At the ML-r2SCAN+U level, Nb2V5Ag11O20 in P422 shows a bulk elastic modulus of 128 GPa.

According to ML-r2SCAN+rVV10, NiAl(110) on top of ZnWO₄(010) (wolframite type) (remark: this method failed a lab check) has a reversible work per unit area to separate the interface into two free surfaces of 0.8 J m⁻².